crystal  space group  system  method  remark  result
CdAl2Po4  I-4, #82  -  ML-r²SCAN  -  mean κ_lat at room temperature with no phonon–isotope scattering (r2SCAN phonon BTE) 2.51 W m-1 K-1
TiSe2/monolayer h-BN contact  -  -  ML-r2SCAN+rVV10  -  unrelaxed work of separation W_sep 0.26 J m-2
BP(001) contacted by VNi2  -  -  ML-r2SCAN with HSE06 band edges  this method failed a lab check  electron barrier height 1.22 eV
Hf2PtAs  Fmm2, #42  (310) facet  ML-r²SCAN  -  chlorine adsorption energy calculated with the r²SCAN functional -2.64 eV
AlScSe2O7  I4/m, #87  -  ML-r²SCAN  -  bulk modulus K 77 GPa
CoAl(110) on Ga2O3(11−20) (corundum structure)  -  -  ML-r2SCAN+rVV10 with HSE06 band edges  -  electron barrier height 0.47 eV
Tl(0001) on ZnAl2O4(001) (spinel structure)  -  -  ML-r2SCAN+rVV10 with HSE06 band edges  -  electron barrier height 2.06 eV
monolayer PdS2 on Fe(100)  -  -  ML-r2SCAN+rVV10  -  unrelaxed work of separation W_sep 4.24 J m-2
Sm2Sc8Sn2Ge15C  I4/mmm  -  ML-r²SCAN  -  formation energy per atom -0.62 eV per atom
SrZrO3/KNbO3 interface, strained to SrSnO3 (001)  -  -  an ML model of a dielectric-dependent hybrid+SOC  this method failed a lab check  VBO (SrZrO3 − KNbO3) -0.62 eV
glassy TiO2-Nb2O5-GeO2-Al2O3 (molar ratio 63.4:19.3:12.4:5)  -  -  ML-r2SCAN with HSE06's shift  a learned potential made the glass; this method failed a lab check  predicted Tauc optical gap 4.13 eV
NaBe3Si2  Imma, #74  (011) facet  ML-r²SCAN  -  surface energy per unit area 0.63 J m-2
TlP3O8  P63/mmc, #194  -  ML-r2SCAN+rVV10  -  bulk modulus K 54 GPa
Rb2AmP4O12  I-4, #82  (100) facet  ML-r²SCAN  -  surface energy per unit area 0.36 J m-2
CrMnIr2  P4/mmm, #123  -  ML-r²SCAN  -  plasma energy ħω_p 5.43 eV
Al3OF7  Cmcm, #63  -  ML-r²SCAN  -  hole mass 5.0 m₀